Neural-network predictions for possibly hypothetical materials.

Zn3Sn3Hg9Sb (space group Pmmm) was studied in ML-DFT-r2SCAN, where its ρλ equals 16.1 ×10⁻¹⁶ Ω m².
Within ML-DFT-r2SCAN, Sc2P3Zn (space group P63/mmc) is found to have a ρλ of 23.4 ×10⁻¹⁶ Ω m².
Within ML-DFT-r2SCAN, Nb4Ru5Pt (space group C2/m) is found to have a ρλ of 18.9 ×10⁻¹⁶ Ω m².
Within ML-DFT-r2SCAN, V5PdRu4 (space group P4/mmm) is found to have a ρλ of 10.4 ×10⁻¹⁶ Ω m².
Within ML-DFT-r2SCAN, Rh8Si3Te4Se (space group R-3m) is found to have a ρλ of 20.1 ×10⁻¹⁶ Ω m².
Ba2Ni2Ag (space group Immm) was studied in ML-DFT-r2SCAN, where its ρλ equals 23.5 ×10⁻¹⁶ Ω m².
Hf8IrRh8Au7 (space group Fmmm) was studied in ML-DFT-r2SCAN, where its ρλ equals 22.3 ×10⁻¹⁶ Ω m².
Ac3NbCu4Sn6Mo (space group C2/m) was studied in ML-DFT-r2SCAN, where its ρλ equals 36.9 ×10⁻¹⁶ Ω m².
La14Te5RuRhS5 (space group P312) was studied in ML-DFT-r2SCAN, where its ρλ equals 49.4 ×10⁻¹⁶ Ω m².
Within ML-DFT-r2SCAN, NbTa4Pd5 (space group P4/mmm) is found to have a ρλ of 8.6 ×10⁻¹⁶ Ω m².
Within ML-DFT-r2SCAN, Mg6PtIr (space group Amm2) is found to have a ρλ of 14.5 ×10⁻¹⁶ Ω m².
Mg5TiGa6 (space group Immm) was studied in ML-DFT-r2SCAN, where its ρλ equals 14.5 ×10⁻¹⁶ Ω m².
LaIn2As3 (space group Cmmm) was studied in ML-r2SCAN+rVV10, where its ρλ equals 55.5 ×10⁻¹⁶ Ω m².
PuNi3 (space group Cmce) was studied in ML-DFT-r2SCAN, where its ρλ equals 20.7 ×10⁻¹⁶ Ω m².
Within ML-DFT-r2SCAN, Y2Zr2Sn2N (space group I4/mmm) is found to have a ρλ of 21.8 ×10⁻¹⁶ Ω m².
Within ML-DFT-r2SCAN, NbZn2Cu5Sn2 (space group P4/mmm) is found to have a ρλ of 15.0 ×10⁻¹⁶ Ω m².
Within ML-DFT-r2SCAN, AlTaSn4 (space group I4/mcm) is found to have a ρλ of 16.3 ×10⁻¹⁶ Ω m².
Ca3Pd2Au2 (space group C2/m) was studied in ML-DFT-r2SCAN, where its ρλ equals 19.2 ×10⁻¹⁶ Ω m².
Within ML-r2SCAN+rVV10, Dy8As5P (space group I-4) is found to have a ρλ of 25.7 ×10⁻¹⁶ Ω m².
Within ML-DFT-r2SCAN, V2TaAg (space group P4/mmm) is found to have a ρλ of 16.7 ×10⁻¹⁶ Ω m².
Hf2InGa (space group P4/mmm) was studied in ML-DFT-r2SCAN, where its ρλ equals 11.2 ×10⁻¹⁶ Ω m².
MgPd5Al (space group P4/mmm) was studied in ML-DFT-r2SCAN, where its ρλ equals 12.5 ×10⁻¹⁶ Ω m².
Within ML-DFT-r2SCAN, BaSrMgSn (space group F-43m) is found to have a ρλ of 69 ×10⁻¹⁶ Ω m².
TiMg2Ga (space group P42/mmc) was studied in ML-DFT-r2SCAN, where its ρλ equals 19.5 ×10⁻¹⁶ Ω m².
Within ML-DFT-r2SCAN, YPd2Al2 (space group I4/mmm) is found to have a ρλ of 9.6 ×10⁻¹⁶ Ω m².
Mo2VIr (space group P42/mmc) was studied in ML-DFT-r2SCAN, where its ρλ equals 11.1 ×10⁻¹⁶ Ω m².
Pd7H3 (space group C2/m) was studied in ML-DFT-r2SCAN, where its ρλ equals 11.2 ×10⁻¹⁶ Ω m².
Ba8Mg2Sc3NiRh5 (space group P-3m1) was studied in ML-DFT-r2SCAN, where its ρλ equals 41.2 ×10⁻¹⁶ Ω m².
MgIrGe2 (space group Cmcm) was studied in ML-DFT-r2SCAN, where its ρλ equals 18.5 ×10⁻¹⁶ Ω m².
Y3Sc3CuZnAl (space group P-6) was studied in ML-DFT-r2SCAN, where its ρλ equals 29.9 ×10⁻¹⁶ Ω m².
Hf4MgN3 (space group I4/mmm) was studied in ML-DFT-r2SCAN, where its ρλ equals 19.0 ×10⁻¹⁶ Ω m².
SrLa7MnAg2 (space group I-4m2) was studied in ML-DFT-r2SCAN, where its ρλ equals 33.1 ×10⁻¹⁶ Ω m².